Estimates from a network trained on simulations for materials that may not exist.

When Mo(111)/single-layer HfSe₂ is calculated with ML-r²SCAN+rVV10 with HSE06 band edges (remark: this method failed a lab check), the n-type Schottky barrier height is 0.21 eV.